{"compound": "trigonal ScF3", "space_group": "P-3c1", "system": "Ba_Sc", "method": "an ML model of the study of a defect (r²SCAN, against HSE06's band edges, with one trapped carrier's self-interaction removed)", "remark": "further charges may be stable", "ΔHf of the defect at EF = E_VBM + Eg/2 in its most favorable growth limit [eV]": 1.07}
{"compound": "monoclinic NaCrP2S6", "space_group": "P21/c", "system": "Cr_i, Δμ at the growth limit of lowest defect ΔHf", "method": "ML-r²SCAN with HSE06 band edges", "remark": "further charges may be stable", "energy of defect formation with the Fermi level at the gap centre [eV]": 2.15}
{"compound": "CuSCN", "space_group": "P63mc", "system": "Pb on S's site", "method": "an ML model of the study of a defect (r²SCAN, against HSE06's band edges)", "remark": "further charges may be stable", "ΔHf of the defect at EF = E_VBM + Eg/2 in its most favorable growth limit [eV]": 3.30}
{"compound": "rhombohedral LiNbO2", "space_group": "R3m", "system": "Cl_O, Δμ at the growth limit of lowest defect ΔHf", "method": "ML-r²SCAN with HSE06 band edges", "remark": "further charges may be stable", "energy of defect formation with the Fermi level at the gap centre [eV]": 3.38}
{"compound": "triclinic Cu2WO4", "space_group": "P-1", "system": "Mg_Cu, Δμ at the growth limit of lowest defect ΔHf", "method": "ML-r²SCAN with HSE06 band edges", "remark": "further charges may be stable", "energy of defect formation with the Fermi level at the gap centre [eV]": 1.45}
{"compound": "triclinic Zr7SnO16", "space_group": "P1", "system": "H_i", "method": "an ML model of the study of a defect (r²SCAN, against HSE06's band edges)", "remark": "further charges may be stable", "ΔHf of the defect at EF = E_VBM + Eg/2 in its most favorable growth limit [eV]": 0.50}
{"compound": "rhombohedral Ga6Al7Sb13", "space_group": "R3", "system": "H_i", "method": "an ML model of the study of a defect (r²SCAN+rVV10, against HSE06's band edges)", "remark": "further charges may be stable", "ΔHf of the defect at EF = E_VBM + Eg/2 in its most favorable growth limit [eV]": 1.58}
{"compound": "tetragonal double perovskite Sr2GaSbO6", "system": "H_i, Δμ at the growth limit of lowest defect ΔHf", "method": "ML-r²SCAN with HSE06 band edges", "remark": "further charges may be stable", "energy of defect formation with the Fermi level at the gap centre [eV]": 0.36}
{"compound": "Rb2LaBiSe4", "space_group": "C2/m", "system": "Se vacancy, in the growth that favours it most", "method": "ML-r²SCAN+rVV10 with HSE06 band edges", "remark": "further charges may be stable", "energy of defect formation with the Fermi level at the gap centre [eV]": 1.34}
{"compound": "InGeTe3", "space_group": "R-3", "system": "Sb on Te's site, in the growth that favours it most", "method": "ML-r²SCAN+rVV10 with HSE06 band edges", "remark": "further charges may be stable", "energy of defect formation with the Fermi level at the gap centre [eV]": 0.96}
{"compound": "tetragonal SrZnPF", "space_group": "P4/nmm", "system": "Mo_F, Δμ at the growth limit of lowest defect ΔHf", "method": "ML-r²SCAN with HSE06 band edges", "remark": "further charges may be stable", "energy of defect formation with the Fermi level at the gap centre [eV]": 3.75}
{"compound": "Aurivillius-phase SrBi2Nb2O9", "space_group": "Cmc21", "system": "N_O, Δμ at the growth limit of lowest defect ΔHf", "method": "ML-r²SCAN with HSE06 band edges", "remark": "further charges may be stable", "energy of defect formation with the Fermi level at the gap centre [eV]": 3.38}
{"compound": "Tl2CS3", "space_group": "C2/c", "system": "P on C's site", "method": "an ML model of the study of a defect (r²SCAN+rVV10, against HSE06's band edges, with one trapped carrier's self-interaction removed)", "remark": "further charges may be stable", "ΔHf of the defect at EF = E_VBM + Eg/2 in its most favorable growth limit [eV]": 0.93}
{"compound": "cubic Ba2ZrTiO6", "space_group": "Fm-3m", "system": "Nb_Ti, Δμ at the growth limit of lowest defect ΔHf", "method": "ML-r²SCAN with HSE06 band edges", "remark": "further charges may be stable", "energy of defect formation with the Fermi level at the gap centre [eV]": -0.98}
{"compound": "Zn2TeSe", "space_group": "I-42d", "system": "Te on Se's site, in the growth that favours it most", "method": "ML-r²SCAN+rVV10 with HSE06 band edges", "remark": "further charges may be stable", "energy of defect formation with the Fermi level at the gap centre [eV]": 0.03}
{"compound": "monoclinic LaBi3Se6", "space_group": "P21/m", "system": "Mg_La, Δμ at the growth limit of lowest defect ΔHf", "method": "ML-r²SCAN+rVV10 with HSE06 band edges", "remark": "further charges may be stable", "energy of defect formation with the Fermi level at the gap centre [eV]": 0.82}
{"compound": "BeZnTe2", "space_group": "Pmn21", "system": "Bi on Te's site", "method": "an ML model of the study of a defect (r²SCAN+rVV10, against HSE06's band edges)", "remark": "further charges may be stable", "ΔHf of the defect at EF = E_VBM + Eg/2 in its most favorable growth limit [eV]": 0.72}
{"compound": "cubic As", "space_group": "Fd-3m", "system": "Cu_i, Δμ at the growth limit of lowest defect ΔHf", "method": "ML-r²SCAN+rVV10 with HSE06 band edges", "remark": "further charges may be stable", "energy of defect formation with the Fermi level at the gap centre [eV]": 1.18}
{"compound": "cubic Sr6ZrO8", "space_group": "Fm-3m", "system": "Va_Sr", "method": "an ML model of the study of a defect (r²SCAN, against HSE06's band edges, with one trapped carrier's self-interaction removed)", "remark": "further charges may be stable", "ΔHf of the defect at EF = E_VBM + Eg/2 in its most favorable growth limit [eV]": 0.53}
{"compound": "monoclinic Be2GaPN4", "space_group": "Pc", "system": "H_i", "method": "an ML model of the study of a defect (r²SCAN, against HSE06's band edges)", "remark": "further charges may be stable", "ΔHf of the defect at EF = E_VBM + Eg/2 in its most favorable growth limit [eV]": 2.66}
{"compound": "monoclinic YSc3O6", "space_group": "P21/m", "system": "N_i", "method": "an ML model of the study of a defect (r²SCAN, against HSE06's band edges)", "remark": "further charges may be stable", "ΔHf of the defect at EF = E_VBM + Eg/2 in its most favorable growth limit [eV]": 5.69}
{"compound": "hexagonal Mg3BN3", "space_group": "P63/mmc", "system": "Ge_N, Δμ at the growth limit of lowest defect ΔHf", "method": "ML-r²SCAN with HSE06 band edges", "remark": "further charges may be stable", "energy of defect formation with the Fermi level at the gap centre [eV]": 3.60}
{"compound": "monoclinic Ca2P2S6", "space_group": "P21/c", "system": "F_S, Δμ at the growth limit of lowest defect ΔHf", "method": "ML-r²SCAN with HSE06 band edges", "remark": "further charges may be stable", "energy of defect formation with the Fermi level at the gap centre [eV]": 1.40}
{"compound": "rhombohedral Bi3SbTe6", "space_group": "R-3m", "system": "Br_Te, Δμ at the growth limit of lowest defect ΔHf", "method": "ML-r²SCAN+rVV10 with HSE06 band edges", "remark": "further charges may be stable", "energy of defect formation with the Fermi level at the gap centre [eV]": 0.35}
{"compound": "monoclinic YWN3", "space_group": "C2/c", "system": "Zr_Y", "method": "an ML model of the study of a defect (r²SCAN, against HSE06's band edges)", "remark": "further charges may be stable", "ΔHf of the defect at EF = E_VBM + Eg/2 in its most favorable growth limit [eV]": -0.10}
{"compound": "As2Te2S", "space_group": "R-3m", "system": "interstitial Ge", "method": "an ML model of the study of a defect (r²SCAN+rVV10, against HSE06's band edges)", "remark": "further charges may be stable", "ΔHf of the defect at EF = E_VBM + Eg/2 in its most favorable growth limit [eV]": 1.59}
{"compound": "BaSrSn", "space_group": "F-43m", "system": "Tb on Sr's site, in the growth that favours it most", "method": "ML-r²SCAN with HSE06 band edges", "remark": "further charges may be stable", "energy of defect formation with the Fermi level at the gap centre [eV]": 0.17}
{"compound": "monoclinic Ba2P2S6", "space_group": "P21/c", "system": "Va_Ba, Δμ at the growth limit of lowest defect ΔHf", "method": "ML-r²SCAN with HSE06 band edges", "remark": "further charges may be stable", "energy of defect formation with the Fermi level at the gap centre [eV]": 0.07}
{"compound": "MgGeO3", "space_group": "R-3", "system": "Ru on Ge's site", "method": "an ML model of the study of a defect (r²SCAN, against HSE06's band edges, with one trapped carrier's self-interaction removed)", "remark": "further charges may be stable", "ΔHf of the defect at EF = E_VBM + Eg/2 in its most favorable growth limit [eV]": 0.91}
{"compound": "trigonal MgCaSe2", "space_group": "P3m1", "system": "Se_Ca, Δμ at the growth limit of lowest defect ΔHf", "method": "ML-r²SCAN+rVV10 with HSE06 band edges", "remark": "further charges may be stable", "energy of defect formation with the Fermi level at the gap centre [eV]": 1.72}
{"compound": "Na2CoSe2", "space_group": "Ibam, #72", "system": "Pr incorporated on the Co sublattice, at the allowed chemical potentials that minimize its formation energy", "method": "ML-r²SCAN+rVV10 with HSE06 band edges", "remark": "further charges may be stable", "energy of defect formation with the Fermi level at the gap centre [eV]": 2.46}
{"compound": "thortveitite-type Lu2Si2O7", "system": "H_i, Δμ at the growth limit of lowest defect ΔHf", "method": "ML-r²SCAN with HSE06 band edges", "remark": "further charges may be stable", "energy of defect formation with the Fermi level at the gap centre [eV]": 1.21}